ML-HSE06 hybrid DFT gives SrICl in Pnma an estimated band gap with spin-orbit coupling of 4.8 eV.
ML-r2SCAN meta-GGA gives Ir5Ag2Ru2 in C2/m an estimated band gap with spin-orbit coupling of 0.0 eV.
ML-r²SCAN+rVV10 predicts that Sc3Ho3C2I6 in P-3m1 (remark: 4f levels left out) has an estimated band gap with spin-orbit coupling of 0.0 eV.
ML-r²SCAN+U predicts that BaCeMn2Al2Cl12F6 in C2/c has an estimated band gap with spin-orbit coupling of 0.7 eV.
ML-r²SCAN+rVV10 gives DyHgRbTe3 in Cmcm (remark: 4f levels left out) an estimated band gap with spin-orbit coupling of 1.1 eV.
ML-r2SCAN meta-GGA gives Ga2RhCa2 in R3 an estimated band gap with spin-orbit coupling of 0.0 eV.
ML-HSE06 hybrid DFT predicts that Bi4As2Se3 in P-3m1 has an estimated band gap with spin-orbit coupling of 0.0 eV.
ML-r2SCAN meta-GGA gives Co5TiSc2B2 in P4/mbm an estimated band gap with spin-orbit coupling of 0.0 eV.
ML-r2SCAN meta-GGA predicts that CoLuGeO5 in Pbam has an estimated band gap with spin-orbit coupling of 1.6 eV.
ML-r2SCAN meta-GGA gives Ag2PtPdY4 in Pmma an estimated band gap with spin-orbit coupling of 0.0 eV.
ML-r²SCAN+rVV10 gives BaRb2SbH in P4/mmm an estimated band gap with spin-orbit coupling of 0.8 eV.
ML-r2SCAN meta-GGA gives Ga9Nb2Ta in R-3m an estimated band gap with spin-orbit coupling of 0.0 eV.
ML-HSE06 hybrid DFT predicts that BeYNaSe3 in Cmcm has an estimated band gap with spin-orbit coupling of 2.7 eV.
ML-HSE06 hybrid DFT predicts that CrScAs2Se4 in R-3m has an estimated band gap with spin-orbit coupling of 0.6 eV.
ML-r2SCAN meta-GGA predicts that L12 PtCo3 has an estimated band gap with spin-orbit coupling of 0.0 eV.
ML-HSE06 hybrid DFT predicts that RuTlP2S6 in P-1 has an estimated band gap with spin-orbit coupling of 1.7 eV.